Rough figures, taken from calculations and perturbed at random.

For the upper-bound migration barrier for 3D percolation for Pd migration by the interstitial mechanism in Al2O3 (C2/m, θ-phase, charge +2), the approximate r2SCAN value is 2.50 eV.
This section concerns sample 1 of the junction between amorphous Co₀.₅₀Si₀.₅₀ and the underlying Si with one B atom in an interstice of the film (site 1, coordination shell of 1 Co and 3 Si), whose change in electron Schottky barrier height in approximate r2SCAN (Ansatz, on VASP's structure) is 0.00 eV.
In the approximate HSE06 description of the (As_Si–Oᵢ) defect complex in low quartz (SiO₂), the (+/0) thermodynamic transition level above the valence band edge is about 3.04 eV.
Turning to the Re–vacancy pair moving on the Ru sublattice in Ru, the approximate r2SCAN activation energy for diffusion (E_a) amounts to 5.14 eV.
For Fᵢ migration in bixbyite In₂O₃ (q=-1), the barrier to long-range migration in three dimensions at the approximate r2SCAN level of theory is 1.78 eV.
